A fitted model's guesses for possibly hypothetical materials (not first-principles results)

amorphous Lu46Ni41Ti13 oxynitride with 61% N
functional: ML-r2SCAN+rVV10
remark: a learned potential made the glass
density (d): 8.04 g/cm³

amorphous Sr85Te15 oxide
functional: ML-r2SCAN+rVV10
remark: a learned potential made the glass
density (d): 4.73 g/cm³

amorphous 65TiO₂-35GeO₂ (mol%)
functional: ML-r2SCAN+rVV10
remark: a learned potential made the glass
density (d): 3.93 g/cm³

a-Te₇As₁₃Se₈₀
functional: ML-r2SCAN+rVV10
remark: a learned potential made the glass
density (d): 4.40 g/cm³

a-Sb₂₆Al₁₁Se₃₄Te₂₉
functional: ML-r2SCAN+rVV10
remark: a learned potential made the glass
density (d): 5.17 g/cm³

a-O₈₉B₃Fe₄Nb₄
functional: ML-r²SCAN
remark: a learned potential made the glass
density (d): 3.79 g/cm³

amorphous Fe44Co35P21
functional: ML-r²SCAN
remark: a learned potential made the glass
density (d): 7.53 g/cm³

amorphous 46.4SiO₂-19B₂O₃-34.5ZrO₂ (mol%)
functional: ML-r2SCAN+rVV10
remark: a learned potential made the glass
density (d): 3.06 g/cm³

amorphous Ta8Se92
functional: ML-r2SCAN+rVV10
remark: a learned potential made the glass
density (d): 4.50 g/cm³

amorphous 41.8In₂O₃-40Ga₂O₃-18.2ZnO (mol%)
functional: ML-r2SCAN+rVV10
remark: a learned potential made the glass
density (d): 6.10 g/cm³

amorphous Bi14Te53S33
functional: ML-r2SCAN+rVV10
remark: a learned potential made the glass
density (d): 5.14 g/cm³

a-Co₄₆Si₃₀B₁₈La₆
functional: ML-r²SCAN
remark: a learned potential made the glass
density (d): 6.57 g/cm³